Neural-network predictions for possibly hypothetical materials (not first-principles results):

Calculations on orthorhombic YAlSi2 (yttrium aluminum silicide) (Cmcm) with ML-DFT-r2SCAN yield an estimated E_gap of 0.00 eV.
With ML-DFT-r2SCAN, we obtain for rhombohedral Ta6TiBi2Sb (tantalum titanium bismuth antimonide) (R3m) an estimated E_gap of 0.00 eV.